Estimates from a network trained on simulations for materials that may not exist (not calculations):

ML-r²SCAN run on NiInHf4S8 in F-43m finished: vibrational free energy (100 K) = 32 meV/atom
ML-HSE run on Sb2HgSnTe3S in Cm finished: density = 6.4 g/cm³